Surrogate-model predictions

HZO [Pc, monoclinic], hafnium-site potassium paired with hafnium-site tantalum (K_Hf–Ta_Hf), long-range-ordered alloy by ML-HSE06 hybrid DFT (remark: shallow levels aren't counted) -> (2-/3-) defect level above the top of the valence band 5.15 eV
HfO2 [Pca21], C on O's site next to Mn on Hf's site by surrogate HSE06 hybrid DFT (remark: shallow levels aren't counted) -> (2+/1+) defect level above the top of the valence band 3.02 eV
wurtzite BeO [P63mc], C on O's site next to Te on O's site by ML-estimated HSE06 hybrid DFT (remark: shallow levels aren't counted) -> (1+/0) defect level above the top of the valence band 3.22 eV
wurtzite GaN [P63mc], Y on Ga's site next to interstitial Ga by ML-predicted HSE06 hybrid DFT (remark: shallow levels aren't counted) -> (1+/1-) defect level above the top of the valence band 3.1 eV
3C-silicon carbide [F-43m, cubic], carbon-site gold paired with silicon-site indium (Au_C–In_Si) by estimated HSE06 hybrid DFT (remark: shallow levels aren't counted) -> (1-/2-) defect level above the top of the valence band 1.91 eV
magnesium oxide [Fm-3m, cubic], magnesium-site boron paired with the cobalt interstitial (B_Mg–Co_i) by estimated HSE06 hybrid DFT (remark: shallow levels aren't counted) -> (4+/3+) defect level above the top of the valence band 0.92 eV
beta-Si3N4 [P63/m], Re on Si's site next to Ti on Si's site by ML-HSE06 hybrid DFT (remark: shallow levels aren't counted) -> (1+/0) defect level above the top of the valence band 2.6 eV
m-zirconia, zirconium-site lithium paired with zirconium-site zinc (Li_Zr–Zn_Zr) by surrogate HSE06 hybrid DFT (remark: shallow levels aren't counted) -> (3-/5-) defect level above the top of the valence band 2.37 eV
IGZO [P2/m, monoclinic], gallium-site iron paired with oxygen-site nitrogen (Fe_Ga–N_O), long-range-ordered alloy by ML-estimated HSE06 hybrid DFT (remark: shallow levels aren't counted) -> (0/1-) defect level above the top of the valence band 2.22 eV
zinc-blende InP [F-43m], Ag on In's site next to Sn on In's site by ML-predicted HSE06 hybrid DFT (remark: shallow levels aren't counted) -> (0/1-) defect level above the top of the valence band 0.32 eV
C [Fd-3m], Al on C's site next to Cu on C's site by ML-HSE06 hybrid DFT (remark: shallow levels aren't counted) -> (1+/0) defect level above the top of the valence band 0.53 eV
sphalerite-type cadmium telluride, cadmium-site silver paired with the iron interstitial (Ag_Cd–Fe_i) by surrogate HSE06 hybrid DFT (remark: shallow levels aren't counted) -> (1+/0) defect level above the top of the valence band 0.67 eV